Approximate values from a learned model for known or invented materials (not first-principles results).

## Si3N4 in P31c, Cr on Si's site
ML-HSE06 results
remark: further charges may be stable
donor level (+/0) above Ev: 0.51 eV